Machine-learning estimates, not calculations

Calculations on a single Sb atom replacing Be and S on the O sublattice on neighbouring sites in wurtzite BeO with ML-HSE06 (remark: shallow levels aren't counted) yield a CBM-referenced depth of ε(+3/+1) of 6.48 eV.

With ML-HSE06, we obtain for a nearest-neighbor pair of Hf on the Al site and a Ca atom occupying an Al site in θ-Al2O3 (remark: shallow levels aren't counted) a ε(+1/0) measured down from the conduction band edge of 6.08 eV.

Calculations on a complex of arsenic on a lattice site and vanadium in an interstitial position in diamond (carbon) with surrogate HSE06 (remark: shallow levels aren't counted) yield a transition level below conduction band (0/-1) of 0.13 eV.